Machine-learning estimates, not calculations

[ML-predicted HSE] monoclinic HfO2 (space group P21/c), B on Hf's site next to P on Hf's site (remark: shallow levels aren't counted): (2+/+) defect level above the top of the valence band = 0.65 eV
[estimated HSE] rutile SnO2 (space group P42/mnm), interstitial Li next to interstitial Mn: binding energy of the complex (Fermi level at the conduction band minimum, isolated defects minus complex) = 0.26 eV
[surrogate HSE] wurtzite GaN (space group P63mc), C on Ga's site next to interstitial F: binding energy of the complex (C_Ga• + Fᵢ× → (C_Ga–Fᵢ)•, isolated defects minus complex) = 1.74 eV
[estimated HSE] ordered ferroelectric Hf₀.₅Zr₀.₅O₂, diffusion of interstitial Lu, q=+3: migration barrier = 2.35 eV
[ML-estimated HSE] diamond cubic Si (space group Fd-3m, #227), Mn interstitial next to the Mn interstitial (remark: shallow levels aren't counted): (2+/+) defect level above the top of the valence band = 0.69 eV
[surrogate HSE] Ge-I, Li interstitial next to a substitutional Bi impurity (remark: shallow levels aren't counted): (2+/0) defect level above the top of the valence band = 0.58 eV
[ML-predicted r²SCAN] 3C-SiC, diffusion of interstitial N, q=-1: migration barrier = 2.29 eV
[surrogate HSE] C (space group Fd-3m, #227), C self-interstitial next to a substitutional vanadium impurity (remark: shallow levels aren't counted): (2+/+) defect level above the top of the valence band = 0.56 eV
[estimated r²SCAN] rock-salt MgO, diffusion of the Sr_Mg-V_Mg complex, q=-2: migration barrier = 2.37 eV
[ML-HSE] α-Al2O3 (space group R-3c), Ag on Al's site next to Zn on Al's site (remark: shallow levels aren't counted): (2+/+) defect level above the top of the valence band = 0.06 eV
[ML-estimated r²SCAN] zircon-type HfSiO₄, diffusion of interstitial W, q=+3: migration barrier = 1.01 eV
[ML-predicted HSE] alpha-quartz SiO2 (space group P3221), Mg on Si's site next to interstitial Si: binding energy of the complex (Mg_Si′ + Siᵢ•• → (Mg_Si–Siᵢ)•, isolated defects minus complex) = 5.35 eV
[ML-HSE] alpha-quartz GeO2 (space group P3121), Al on Ge's site next to Sb on Ge's site: binding energy of the complex (Al_Ge′ + Sb_Ge× → (Al_Ge–Sb_Ge)′, isolated defects minus complex) = 0.1 eV
[ML-predicted HSE] hexagonal BN, La atom occupying a B lattice site next to a Ga atom occupying a B lattice site: binding energy of the complex (Fermi level in the middle of the gap, isolated defects minus complex) = 0.27 eV
[ML-predicted HSE] cubic Y₂O₃ (space group Ia-3, #206), C interstitial next to a Ge atom occupying an Y lattice site (remark: shallow levels aren't counted): (-/3-) defect level above the top of the valence band = 4.4 eV
[ML-HSE] anatase TiO2 (space group I41/amd), interstitial Ni next to interstitial vanadium (V, which isn't a vacancy) (remark: shallow levels aren't counted): (2+/+) defect level above the top of the valence band = 3.1 eV